Learned estimates of DFT results:

ML-r²SCAN+rVV10 run on bilayer SrAl2Se4 (remark: this method failed a lab check) finished: work of adhesion (W_ad) = 0.262 J m⁻²
ML-r²SCAN+rVV10 run on HgCdAsBr bilayer (remark: this method failed a lab check) finished: work of adhesion (W_ad) = 0.356 J m⁻²
ML-r²SCAN+rVV10 run on FeO2N2S2 bilayer (remark: this method failed a lab check) finished: work of adhesion (W_ad) = 0.245 J m⁻²
ML-r²SCAN+rVV10 run on ZrLuSe4 bilayer (remark: this method failed a lab check) finished: work of adhesion (W_ad) = 0.339 J m⁻²
ML-r²SCAN+rVV10 run on Nb2AgS4 bilayer (remark: this method failed a lab check) finished: work of adhesion (W_ad) = 0.406 J m⁻²
ML-r²SCAN+rVV10 run on CuSe bilayer (remark: this method failed a lab check) finished: work of adhesion (W_ad) = 0.374 J m⁻²
ML-r²SCAN+rVV10 run on ThSe2 bilayer (remark: this method failed a lab check) finished: work of adhesion (W_ad) = 0.309 J m⁻²
ML-r²SCAN+rVV10 run on MoCuTeO6 bilayer (remark: this method failed a lab check) finished: work of adhesion (W_ad) = 0.518 J m⁻²
ML-r²SCAN+rVV10 run on CoPtTe4 bilayer (remark: this method failed a lab check) finished: work of adhesion (W_ad) = 0.720 J m⁻²
ML-r²SCAN+rVV10 run on NaSeO2 bilayer (remark: this method failed a lab check) finished: work of adhesion (W_ad) = 0.313 J m⁻²
ML-r²SCAN+rVV10 run on NiS bilayer (remark: this method failed a lab check) finished: work of adhesion (W_ad) = 0.454 J m⁻²
ML-r²SCAN+rVV10 run on VRuO4 bilayer (remark: this method failed a lab check) finished: work of adhesion (W_ad) = 0.479 J m⁻²
ML-r²SCAN+rVV10 run on bilayer CdBr2 (group 166) (remark: this method failed a lab check) finished: work of adhesion (W_ad) = 0.185 J m⁻²
ML-r²SCAN+rVV10 run on LaTe2S bilayer (remark: this method failed a lab check) finished: work of adhesion (W_ad) = 0.381 J m⁻²
ML-r²SCAN+rVV10 run on Ta2CS2 bilayer (remark: this method failed a lab check) finished: work of adhesion (W_ad) = 0.385 J m⁻²
ML-r²SCAN+rVV10 run on CoTe bilayer (remark: this method failed a lab check) finished: work of adhesion (W_ad) = 0.368 J m⁻²